Estimated by a model fitted to DFT

zinc-blende SiGe in F-43m, interstitial Be directly beside Pt at a site normally held by Ge, an ordered alloy by ML-estimated HSE06 -> binding energy (positive if they attract) (Pt_Ge(-1) + Be_i(0) → Pt_Ge–Be_i(-1)) 0.91 eV
quartz-type GeO2, I occupying one O site and substitutional B on the Ge site on neighbouring sites by ML-estimated HSE06 (remark: shallow levels aren't counted) -> +1/0 level below the conduction band minimum 3.68 eV
polar orthorhombic HfO2, interstitial H beside a W atom occupying a Hf site by ML-estimated HSE06 -> binding energy (Fermi level at mid-gap) 0.01 eV
wurtzite BeO in P63mc, Li_Be-V_O pair by ML-estimated HSE06 (remark: shallow levels aren't counted) -> transition level below conduction band (0/-1) 4.44 eV